Properties predicted by machine learning for real and hypothetical materials (not simulated directly)

With ML-r2SCAN+U, we obtain for Ba$_2$MnTiS$_6$ (Fm$\bar{3}$m, cubic) (remark: without LO-TO splitting) an ω$_{max}$(Γ) of 364 cm-1.